Estimates from a network trained on simulations for materials that may not exist:

Crystal & Symmetry & System & Method & Remark & Result \\
\hline
Al0.1875Ga0.8125N/HgO on ZnO(10−10) & - & - & ML-HSE06 with spin–orbit coupling & this method failed a lab check & valence band offset of Al$_{0.1875}$Ga$_{0.8125}$N with respect to HgO -0.4 eV \\
LaSc$_{0.75}$Y$_{0.25}$O$_3$/LaInO$_3$ heterojunction, coherently strained to (001)-oriented NdScO$_3$ & - & - & an ML model of a dielectric-dependent hybrid with spin–orbit coupling & this method failed a lab check & valence band offset of LaSc$_{0.75}$Y$_{0.25}$O$_3$ with respect to LaInO$_3$ -0.2 eV \\
Sb$_2$Te$_3$ monolayer/RuAl(110) interface & - & - & ML-r2SCAN+rVV10 & - & unrelaxed separation energy per unit area 2.4 J m-2 \\
Nd$_3$Ru$_2$Ge$_2$ & Pbcm & - & ML-r²SCAN & - & ħω_p 1.6 eV \\
face-centered cubic Pt(100)/cubic CaO(100) interface, fit 2 & - & - & ML-r2SCAN+rVV10 with HSE06 band edges & this method failed a lab check & Φ$_{Bn}$ 2.9 eV \\
Ba$_2$ZnSbP & Pmmn & - & ML-r2SCAN+rVV10 & without LO-TO splitting & highest Γ-point phonon frequency 336 cm-1 \\
orthorhombic OsAs$_2$(010)/cubic FeSi(100) & - & - & ML-r2SCAN+rVV10 with HSE06 band edges & - & valence band offset of OsAs$_2$ with respect to FeSi -0.3 eV \\
HfGa$_2$ & I4$_1$/amd & - & ML-BEEF-vdW & - & E$_{form}$ -0.5 eV per atom \\
Mg7Sc4Cd3Te13Se3 & P-3m1 & - & ML-r²SCAN & - & isotropic average of the lattice thermal conductivity tensor at 300 K without isotopic disorder (phonon Boltzmann equation, r2SCAN meta-GGA) 1.9 W/(m K) \\
monolayer Bi2Te3 on ZrC(100) & - & - & ML-r2SCAN+rVV10 & - & unrelaxed separation energy per unit area 0.5 J m-2 \\
CaTaBO$_5$(111) surface & C2/c & from the bulk band edges & ML-r²SCAN & - & ionization potential 7.3 eV \\
La$_2$ZnTiO$_6$ & P2$_1$/c & substitutional N on the O site (N$_{\mathrm{O}}$) & ML-DD-RSH-CAM & further charges may be stable & (0/-1) CTL above the VBM 2.2 eV \\
Y$_5$Si$_3$/Ge(110) Schottky junction & - & - & ML-r²SCAN & - & interfacial energy γ -0.7 J m-2 \\
Sn(SO4)2·2H2O & P21/c & - & ML-r2SCAN+rVV10 & - & estimated electronic band gap 4.5 eV \\
KSc$_3$SiS$_3$(100) surface & Pban & - & ML-r²SCAN & - & surface energy σ 0.4 J m-2 \\
RbCaAsS$_4$ & Cmcm & - & ML-r²SCAN & - & CBM effective mass 0.7 m₀ \\
LuMoC2 & Pnma & - & ML-r²SCAN & - & bulk modulus B$_0$ 219 GPa \\
non-crystalline Al$_2$O$_3$-La$_2$O$_3$-CaO (23 mol% CaO and 20.4 mol% La$_2$O$_3$, balance Al$_2$O$_3$) & - & - & ML-r2SCAN+rVV10 & a learned potential made the glass & density 4.0 g cm⁻³ \\
AgCrGe2O6 & P21/c & - & ML-r2SCAN+U & - & estimated electronic band gap 2.1 eV \\
VPt2 on Cd2SeTe(110) & - & - & ML-r2SCAN with HSE06 band edges & this method failed a lab check & Φ$_{Bn}$ -0.1 eV \\
MgNi5As4 & C2 & - & ML-r2SCAN+rVV10 & - & E$_{form}$ -0.3 eV per atom \\
MgSSe (Se content 43.75%)/SiGe (Ge content 56.25%) heterojunction, coherently strained to (001)-oriented GaAs & - & - & ML-HSE06 with spin–orbit coupling & this method failed a lab check & conduction band offset of Si$_{0.4375}$Ge$_{0.5625}$ with respect to MgS$_{0.5625}$Se$_{0.4375}$ -0.4 eV \\
Ho$_3$Fe$_2$Pt$_4$Au$_{14}$ & P3 & - & ML-r²SCAN & - & bulk modulus B$_0$ 146 GPa \\
HfS$_2$ monolayer/PtTe$_2$ interface & - & - & ML-r2SCAN+rVV10 with HSE06 band edges & this method failed a lab check & Φ$_{Bn}$ 0.2 eV \\
Ta(110)/Ta$_2$O$_5$(100) & - & - & ML-r2SCAN+rVV10 & this method failed a lab check & interfacial cleavage energy 2.6 J m-2 \\
ordered Zn$_{0.8}$Mg$_{0.2}$Te(210) surface & I-4 & - & an ML model of the study of adsorption in HSE06+D4 (starting from r2SCAN's structures) & - & energy of adsorption of CO from the D4-corrected HSE06 hybrid functional -0.5 eV \\
CsK3Ge4Sb4 & P-1 & (01-1) surface, from the bulk band edges & ML-HSE06 & - & ionization potential 3.4 eV \\
Na$_2$Zr$_4$HgSe$_4$O$_6$ & P4$_2$/mmc & - & ML-HSE06 & - & estimated electronic band gap 1.5 eV \\
BaMn$_2$Au$_4$Zn & P-3m1 & - & ML-r²SCAN & - & E$_{form}$ -0.4 eV per atom \\
La$_5$Ga$_6$Co$_2$Ni$_{18}$ & P1 & neutral Ni vacancy (V$_{\mathrm{Ni}}$), Ni-rich conditions & ML-r²SCAN & - & E$_f$ 0.3 eV \\
Zn$_2$AuO$_3$ & C2/m & - & ML-r2SCANh & - & static ε$_r$ 12 \\
Ca$_2$CrO$_4$ & P3 & - & ML-HSE06 & - & estimated electronic band gap 2.9 eV \\